# Values estimated by a neural network for known or invented materials

ML-r2SCAN+rVV10 run on Cd3Ag6Sn3Te12P2S5 (C2/c), (100) surface, from the bulk band edges finished: ionization energy = 5.2 eV
ML-HSE06 hybrid DFT run on Zn2GeO4 (Pbca), (001) surface, from the bulk band edges finished: ionization energy = 8.3 eV
ML-r2SCAN meta-GGA run on Cs2Si30H2Pt3C34 (311) (Cmc21, orthorhombic), from the bulk band edges finished: ionization energy = 4.9 eV
ML-r2SCAN+rVV10 run on LiBeGe3Te5As3 (031) (I222, orthorhombic), from the bulk band edges finished: ionization energy = 5.1 eV
ML-HSE06 hybrid DFT run on Sr2SnS4 (100) (Pnma, orthorhombic), from the bulk band edges finished: ionization energy = 6.8 eV
ML-r2SCAN meta-GGA run on Ta2Pt3S8 (100) (Pbam, orthorhombic), from the bulk band edges finished: ionization energy = 5.6 eV
ML-HSE06 hybrid DFT run on Ca3Hf6Sn5O22 (210) (P21/m, monoclinic), from the bulk band edges finished: ionization energy = 5.3 eV
ML-HSE06 hybrid DFT run on Cu3Sc2AlO6 (C2/m), (100) surface, from the bulk band edges finished: ionization energy = 5.4 eV
ML-HSE06 hybrid DFT run on C25H34O3 (100) (P42/m, tetragonal), from the bulk band edges finished: ionization energy = 5.7 eV
ML-r2SCAN meta-GGA run on FeTa7O12 (R-3), (01-12) surface, from the bulk band edges finished: ionization energy = 4.0 eV
ML-HSE06 hybrid DFT run on Ba3Ta2O8 (11-1) (C2/c, monoclinic), from the bulk band edges finished: ionization energy = 5.4 eV
ML-HSE06 hybrid DFT run on Ba3Si4P6 (P21/m), (001) surface, from the bulk band edges finished: ionization energy = 4.5 eV